Estimated by a model fitted to DFT

zinc sulfide (F-43m, #216), S-vacancy-assisted migration of S-site N, zinc-blende, +1 charge state / ML-hybrid DFT (HSE06) / migration barrier 2.01 eV
LaAlO3 (R-3c), Y migration by the interstitial mechanism, rhombohedral, charge +3 / ML-predicted hybrid DFT (HSE06) / migration barrier 1.96 eV
4H-silicon carbide, complex of O on the Si site and an interstitial N atom / ML-estimated hybrid DFT (HSE06) / binding energy (positive if they attract) (between neutral defects) 2.88 eV
fluorite ceria, complex of Na on the Ce site and P on the O site / estimated hybrid DFT (HSE06) / binding energy (positive if they attract) (Na_Ce(-3) + P_O(+1) → Na_Ce–P_O(-2)) 1.39 eV
m-zirconia, complex of Zn on the Zr site and an interstitial Cu atom / estimated hybrid DFT (HSE06) (remark: shallow levels aren't counted) / transition level above valence band (-1/-3) 5.02 eV
hexagonal lanthanum oxide (P-3m1, #164), complex of K on the La site and an interstitial H atom / ML-estimated hybrid DFT (HSE06) (remark: shallow levels aren't counted) / transition level above valence band (-1/-3) 3.64 eV
cubic scandium oxide, complex of La on the Sc site and Zr on the Sc site / ML-estimated hybrid DFT (HSE06) (remark: shallow levels aren't counted) / transition level above valence band (+2/+1) 0.23 eV
yttrium oxide (Ia-3, #206), diffusion of interstitial Co, bixbyite, +3 charge state / estimated DFT (r2SCAN) / migration barrier 1.62 eV
silicon, Si-vacancy-assisted migration of Si-site I, +1 charge state / ML-predicted hybrid DFT (HSE06) / migration barrier 1.66 eV
monoclinic hafnium oxide (P21/c, #14), complex of Li on the Hf site and an interstitial Mn atom / ML-hybrid DFT (HSE06) / binding energy (positive if they attract) (Li_Hf(-1) + Mn_i(+3) → Li_Hf–Mn_i(+2)) 3.84 eV
beryllium oxide (P63mc, #186), diffusion of interstitial Fe, wurtzite, +2 charge state / surrogate DFT (r2SCAN) / migration barrier 1.37 eV
gallium arsenide, complex of Ca on the Ga site and an interstitial vanadium atom / ML-predicted hybrid DFT (HSE06) / binding energy (positive if they attract) (Fermi level at the conduction band's bottom) 0.35 eV
disilicon dinitride oxide (Cmc21, #36), complex of Cl on the N site and an interstitial C atom / surrogate hybrid DFT (HSE06) / binding energy (positive if they attract) (between neutral defects) 3.17 eV
aluminum nitride, complex of Ga on the Al site and Re on the Al site / ML-estimated hybrid DFT (HSE06) / binding energy (positive if they attract) (Ga_Al(0) + Re_Al(-1) → Ga_Al–Re_Al(-1)) 0.02 eV
gallium oxide (C2/m, #12), diffusion of interstitial Fe, β-phase, +4 charge state / surrogate hybrid DFT (HSE06) / migration barrier 0.98 eV
sapphire (alumina), complex of Mg on the Al site and Se on the O site / ML-hybrid DFT (HSE06) / binding energy (positive if they attract) (Fermi level at mid-gap) 0 eV
TiO2 (P42/mnm), Re migration by the vacancy mechanism, rutile, on Ti's site, paired with a vacancy of Ti, charge -1 / estimated DFT (r2SCAN) / migration barrier 2.44 eV
magnesium oxide, diffusion of interstitial Se, neutral / ML-DFT (r2SCAN) / migration barrier 1.22 eV
c-boron nitride, complex of an interstitial H atom and an interstitial Ni atom / ML-estimated hybrid DFT (HSE06) (remark: shallow levels aren't counted) / transition level below conduction band (0/-1) 1.51 eV
CuAu-I ordered InGaAs2 (P-4m2), Al on In's site next to interstitial C, an ordered alloy / ML-predicted hybrid DFT (HSE06) / binding energy (positive if they attract) (between neutral defects) 0.46 eV
zircon-type hafnium silicate, complex of F on the O site and Fe on the Si site / ML-hybrid DFT (HSE06) (remark: shallow levels aren't counted) / transition level below conduction band (-1/-3) 0.94 eV
zinc-blende InP (F-43m), Cu on In's site next to P on In's site / surrogate hybrid DFT (HSE06) / binding energy (positive if they attract) (between neutral defects) 2.54 eV
zinc oxide, complex of Li on the Zn site and Se on the O site / ML-hybrid DFT (HSE06) / binding energy (positive if they attract) (Fermi level at the conduction band's bottom) 0.12 eV
InGaZnO4 (P2/m), Al on Ga's site next to interstitial Co, an ordered alloy / ML-estimated hybrid DFT (HSE06) (remark: shallow levels aren't counted) / transition level above valence band (+3/+2) 0.3 eV